Estimates from a network trained on simulations:

We ran ML-r2SCAN with HSE06 band edges on a ZrOs2 contact on Ge(111) (remark: this method failed a lab check) and found that its electron injection barrier is 0.46 eV. When La9In2Ga3Au10 (Immm, No. 71) is calculated with ML-r2SCAN, the ħω_p is 2.55 eV. We ran ML-r2SCAN on CsNaOs2O8 (P-3m1, No. 164) and found that its direction-averaged coefficient of linear thermal expansion (CLTE) at 300 K is 22.4 10⁻⁶/K. We ran ML-r2SCAN+rVV10 on amorphous Ta72Ga15Mo13 oxide (remark: a learned potential made the glass) and found that its formation energy is -2.82 eV/atom. We ran ML-PBEsol+U on AlSn2O4 (R32) and found that its total (electronic + ionic) dielectric constant is 11.0. We ran ML-r2SCAN on Zr in an hcp Co matrix (T = 500 K) and found that its ΔG_seg at grain boundaries is -0.91 eV. We ran ML-rev-vdW-DF2 on the (10-14) facet of Ti2S3 (R-3, No. 148) and found that its vacuum work function is 4.65 eV. When melt-quenched amorphous 47.6Al2O3·41.3SiO2·11.1Nb2O5 is calculated with ML-r2SCAN+rVV10 (remark: a learned potential made the glass), the formation energy is -3.07 eV/atom. When the (1 2 0) facet of TiCu2TeMoO9 (Pca2_1, No. 29) is calculated with ML-r2SCAN+U, the γ_surf is 0.60 J/m2. We ran ML-HSE06 on the (1 0 0) facet of C14H20CaO2 (Fdd2, No. 43) (from the bulk band edges) and found that its VBM depth below vacuum is 5.70 eV. When Cu3TaS4(100) covered by ZrSi2(021) is calculated with ML-r2SCAN+rVV10 (remark: this method failed a lab check), the work of separation per unit area is 0.84 J/m2. When the (2 0 1) facet of La3Au2 (P4/mbm, No. 127) is calculated with ML-r2SCAN, the γ_surf is 0.83 J/m2. We ran ML-HSE06 on CaRuO4 (Pbcn, No. 60) and found that its high-frequency dielectric constant is 4.56. When AgMg(110) on a MoC(10−11) substrate is calculated with ML-r2SCAN+rVV10 (remark: this method failed a lab check), the interface separation energy is 2.35 J/m2. We ran ML-r2SCAN with HSE06's shift on melt-quenched amorphous 37.1Y2O3·24.2Al2O3·38.7HfO2 (remark: a learned potential made the glass; this method failed a lab check) and found that its estimated optical band gap (Tauc) is 5.65 eV. We ran ML-r2SCAN on CoAlCr4S8 (F-43m, No. 216) and found that its effective mass of electrons is 1.66 mₑ. We ran ML-r2SCAN on the (1 3 0) facet of Sc2Ta2ZrSi3 (Cmcm, No. 63) and found that its γ_surf is 1.95 J/m2. When vacancy-mediated silver self-diffusion in AgInO2 (R-3m, No. 166) (ion charge: 1, path: the easiest) is calculated with ML-r2SCAN on a learned potential's paths, the migration energy ΔEm is 0.51 eV. We ran ML-r2SCAN with HSE06's shift on melt-quenched amorphous 55WO3·28HfO2·17SiO2 (remark: a learned potential made the glass; this method failed a lab check) and found that its estimated optical band gap (Tauc) is 4.25 eV. When the (11-20) facet of Pd2Tl3 (R-3c, No. 167) is calculated with ML-r2SCAN, the vacuum work function is 3.91 eV. We ran ML-r2SCAN+rVV10 with HSE06 band edges on a rhombohedral InSe(0001)/Tl2PtCl6(100) heterostructure and found that its VBO (InSe − Tl2PtCl6) is 1.25 eV. We ran ML-r2SCAN+rVV10 on SrF2(110) covered by AlTi4N3(0001) (remark: this method failed a lab check) and found that its work of separation per unit area is 0.85 J/m2. When melt-quenched amorphous 58.2TiO2·29.1Nb2O5·12.8Ta2O5 is calculated with ML-r2SCAN+rVV10 (remark: a learned potential made the glass), the density (d) is 4.87 g/cm3. When Ca3(AlO3)As (P6_3/mmc, No. 194) is calculated with ML-r2SCAN, the total (electronic + ionic) dielectric constant is 14.2.